Compound  Symmetry  Case  Theory  k_L (no isotope scattering) [W/m·K]
Ga3SbO7  P63/mmc  at 300 K  ML-DFT-r2SCAN  10.8